Surrogate-model predictions

According to estimated r2SCAN+rVV10, zirconium trialuminide (001) [I4/mmm] on Ti₈C₅(011̄2) [R3̄m] has a work of separation of 2.65 J/m².

At the estimated r2SCAN+rVV10 level, P6/mmm TaB2(10-11) on P-6m2 MoP(10-11) shows a work of separation of 4.03 J/m².

At the estimated r2SCAN+rVV10 level, titanium carbide (100) [Fm3̄m] on TiPtSn(110) [F4̄3m] (remark: this method failed a lab check: work of separation) shows a work of separation of 2.31 J/m².

At the estimated r2SCAN+rVV10 level, R-3m KPrS2(10-14) on P21/m HfS3(001) shows a work of separation of 0.34 J/m².

According to estimated r2SCAN+rVV10, cesium chloride (110) [Pm3̄m] on gadolinium scandate (001) [Pnma] has a work of separation of 0.72 J/m².

According to estimated r2SCAN+rVV10, lead sulfide (111) [Fm3̄m] on Bi₂Te₂Se(0001) [R3̄m] has a work of separation of 0.32 J/m².

According to estimated r2SCAN+rVV10, Nb₃Al₂C(100) [P4₁32] on Bi₁₂GeO₂₀(100) [I23] (remark: this method failed a lab check: work of separation) has a work of separation of 2.36 J/m².

According to estimated r2SCAN+rVV10, Te₂SO₇(010) [Pmn2₁] on Ba₂PCl(101̄4) [R3̄m] has a work of separation of 0.5 J/m².

According to estimated r2SCAN+rVV10, P63/mcm Hf5Ge3(10-10) on Fd-3m SrPd2(110) has a work of separation of 3.72 J/m².

According to estimated r2SCAN+rVV10, Nb₃B₂(110) [P4/mbm] on Ti₃O(0001) [P3̄1c] has a work of separation of 5.57 J/m².

According to estimated r2SCAN+rVV10, rhodium silicide (100) [P2₁3] on MgCu₂(100) [Fd3̄m] has a work of separation of 3.35 J/m².

According to estimated r2SCAN+rVV10, YIr₂(110) [Fd3̄m] on indium tantalate (010) [P2/c] (remark: this method failed a lab check: work of separation) has a work of separation of 2.06 J/m².

At the estimated r2SCAN+rVV10 level, Pmmn Cu3Sn(100) on Cmcm Al2TiO5(010) (remark: this method failed a lab check: work of separation) shows a work of separation of 0.64 J/m².

According to estimated r2SCAN+rVV10, zinc indium telluride (100) [I4̄] on Ba₂PdF₆(100) [Cmce] has a work of separation of 0.34 J/m².

At the estimated r2SCAN+rVV10 level, niobium phosphide (101) [I4₁md] on indium monoselenide (0001) [R3m] (remark: this method failed a lab check: work of separation) shows a work of separation of 0.65 J/m².

At the estimated r2SCAN+rVV10 level, thorium(IV) phosphide (110) [I4̄3d] on cadmium selenide (112̄0) [P6₃mc] shows a work of separation of 0.69 J/m².

At the estimated r2SCAN+rVV10 level, platinum(111) [Fm3̄m] on magnesium(101̄1) [P6₃/mmc] shows a work of separation of 3.9 J/m².

According to estimated r2SCAN+rVV10, P42/mnm RuO2(101) on I4/mcm V5Si3(110) has a work of separation of 4.75 J/m².

According to estimated r2SCAN+rVV10, CuPd(110) on GeO2(0001) (quartz structure) (remark: this method failed a lab check: a work of adhesion's change between two substrates) has a work of separation of 0.56 J/m².

At the estimated r2SCAN+rVV10 level, CaCd₂P₂(0001) [P3̄m1] on CuPN₂(100) [I4̄2d] shows a work of separation of 1.85 J/m².

According to estimated r2SCAN+rVV10, Y₃Ge₅(001) [Fdd2] on MgAl₂C₂(0001) [P3̄m1] (remark: this method failed a lab check: work of separation) has a work of separation of 1.36 J/m².

At the estimated r2SCAN+rVV10 level, Pbcn W2C(010) on P63/mmc Lu(0001) shows a work of separation of 4.68 J/m².

At the estimated r2SCAN+rVV10 level, a film of thallium(0001) on Ga-terminated Ti₂GaC(0001) (remark: this method has passed no lab check, and failed one on pairs that react) shows a work of separation of 1.15 J/m².

According to estimated r2SCAN+rVV10, P63/mmc SrAgP(10-14) on Fm-3m KCl(100) has a work of separation of 0.44 J/m².